Compound  Symmetry  Theory  Result
Bi2CdTe4(0001) surface  R-3m, rhombohedral  ML-RPBE  ΔE_H (RPBE) 1.30 eV
VO(001) surface  Pmmn, orthorhombic  ML-RPBE  ΔE_O (RPBE) -1.12 eV